ML-r2SCAN+rVV10 gives P63/mmc MoS2(0001) on P63/m Si3N4(10-10) (remark: this method failed a lab check) a work of separation of 0.54 J/m².

ML-r2SCAN+rVV10 predicts that a film of V2AlC(0001) (P6_3/mmc) on InS(010) (Pnnm), lattice match 2 (remark: this method failed a lab check) has a work of separation of 3.40 J/m².

ML-r2SCAN+rVV10 predicts that a film of NaErS2(0001) (R-3m) on SiC2N4(110) (Pn-3m) (remark: this method failed a lab check) has a work of separation of 0.30 J/m².

ML-r2SCAN+rVV10 gives a film of LaN(100) (Fm-3m) on Si(111) (Fd-3m) (remark: this method failed a lab check) a work of separation of 1.94 J/m².

ML-r2SCAN+rVV10 predicts that a film of YH2(111) (Fm-3m) on Sb(01-15) (R-3m) (remark: this method failed a lab check) has a work of separation of 0.99 J/m².

ML-r2SCAN+rVV10 gives a film of NaF(100) (Fm-3m) on InSe(0001) (R3m), lattice match 2 (remark: this method failed a lab check) a work of separation of 0.21 J/m².

ML-r2SCAN+rVV10 gives a film of Li(100) (Im-3m) on GaS(0001) (P6_3/mmc) (remark: this method failed a lab check) a work of separation of 0.73 J/m².

ML-r2SCAN+rVV10 predicts that a film of CaCN2(01-12) (R-3m) on BiVO4(11-1) (C2/c) (remark: this method failed a lab check) has a work of separation of 0.70 J/m².

ML-r2SCAN+rVV10 predicts that Pnma LaGaO3(100) on P-43m Cu3TaSe4(100) (remark: this method failed a lab check) has a work of separation of 0.85 J/m².

ML-r2SCAN+rVV10 gives a film of TaSi2(10-10) (P6_422) on Al2O3(01-12) (R-3c) (remark: this method failed a lab check) a work of separation of 1.77 J/m².

ML-r2SCAN+rVV10 gives a film of BaSe(100) (Fm-3m) on InSe(0001) (P6_3/mmc) (remark: this method failed a lab check) a work of separation of 0.29 J/m².

ML-r2SCAN+rVV10 gives Pnma PbCl2(101) on C2/m TaSb2(001) (remark: this method failed a lab check) a work of separation of 1.18 J/m².

ML-r2SCAN+rVV10 predicts that Fd-3m YRh2(111) on F-43m BAs(111)B (remark: this method failed a lab check) has a work of separation of 3.30 J/m².

ML-r2SCAN+rVV10 gives P-4m2 Ga2AsP(100) [zincblende (110)] on Fdd2 Y3Ge5(011) (remark: this method failed a lab check) a work of separation of 1.26 J/m².

ML-r2SCAN+rVV10 predicts that a film of Ag(111) (Fm-3m) on Ge4As2Te7(0001) (R-3m) (remark: this method failed a lab check) has a work of separation of 0.83 J/m².

ML-r2SCAN+rVV10 predicts that a film of NbAu2(10-10) (P6/mmm) on InSb(110) (F-43m) (remark: this method failed a lab check) has a work of separation of 2.41 J/m².